Estimates from a network trained on simulations for possibly hypothetical materials (not simulated directly)

orthorhombic ScCoOs2 in Cmcm, orthorhombic by ML-r2SCAN meta-GGA => estimated band gap 0.00 eV
1L Bi2Se3/ZrSiS interface by ML-r2SCAN+rVV10 => unrelaxed work of adhesion 0.30 J/m2
Si0.71Ti0.24Al0.05O1.093N0.588 glass by ML-r2SCAN meta-GGA (remark: a learned potential made the glass) => estimated energy gap including band tails 1.95 eV
Fm-3m Mg2Si(111) on top of I4/mmm Bi2O2Te(103), lattice match 2 by ML-r2SCAN+rVV10 with HSE06 band edges => valence band offset ΔEv (positive if lower in Bi2O2Te) 0.58 eV
(La2O3)0.525(Al2O3)0.169(SiO2)0.305 glass by an ML model of a learned potential => density 5.12 g/cm³
AlSi3 in Imma by ML-r2SCAN meta-GGA => estimated band gap 0.00 eV
(SiO2)0.567(ZrO2)0.364(Al2O3)0.07 glass by ML-r2SCAN meta-GGA (remark: a learned potential made the glass) => εs 8.4
AgYb3As2S2 in Pmc21 by ML-HSE06 hybrid DFT => ΔEf -1.45 eV atom⁻¹
TaIr3 contact to BAs(001) by ML-r2SCAN with HSE06 band edges (remark: this method failed a lab check) => n-SBH 1.30 eV
monoclinic Y2SiO5 in C2/c, monoclinic, point defect N_{O}, in the growth that favours it most by ML-r2SCAN with HSE06 band edges (remark: further charges may be stable) => formation energy (EF = Eg/2) 1.63 eV
rhombohedral Mg7ZnHg8Te8Se7O in R3m, rhombohedral, at 300 K by ML-r2SCAN+rVV10 => phonon thermal conductivity of the isotopically pure crystal 0.64 W/m·K
triclinic Li2CuMo2O8 in P-1, triclinic by ML-r2SCAN and HSE06 => static dielectric constant 10.5
cubic CaLaPdZn in F-43m, cubic by ML-r2SCAN meta-GGA => intraband plasma frequency 4.62 eV
orthorhombic Zr3CO2 in Fddd, orthorhombic, (010) face by ML-r2SCAN meta-GGA => work function φ 2.25 eV
orthorhombic TiZr2N3 in Immm, orthorhombic, (010) face by ML-DFT (PBEsol) => work function φ 2.40 eV
triclinic Ca2Y2HfGe3O13 in P-1, triclinic by ML-r2SCAN+rVV10 => modulus of rigidity (G) 58 GPa
1L α-In2Se3 (tetrahedral In down)/RhTe2 interface by ML-r2SCAN+rVV10 with HSE06 band edges (remark: this method failed a lab check) => n-SBH 0.99 eV
interface of Si0.125Ge0.875 with Ge0.96875Sn0.03125 (substrate: Ge(110)) by ML-HSE06 + spin-orbit coupling (remark: this method failed a lab check) => conduction band offset ΔEc (positive if lower in Si0.125Ge0.875) -0.05 eV
KAl(NO3)(VO4) in P-1 by ML-r2SCAN+U => valence-band hole effective mass 10.5 mₑ
Li3GdO3 in C2 by ML-HSE06 hybrid DFT => estimated band gap 5.69 eV
Fm-3m SrS(100) on I-4 ZnIn2Te4(001), fit 2 by ML-r2SCAN+rVV10 with HSE06 band edges => valence band offset ΔEv (positive if lower in ZnIn2Te4) -1.43 eV
famatinite-type Cu3SbSe4, (001) face by ML-r2SCAN+rVV10 => surface formation energy 0.46 J/m2
BaZn2ZrTaN5 in Cc by ML-HSE06 hybrid DFT => static dielectric constant 15.2
Ti2N contact to InGaP2(001) by ML-r2SCAN with HSE06 band edges (remark: this method failed a lab check) => n-SBH 0.79 eV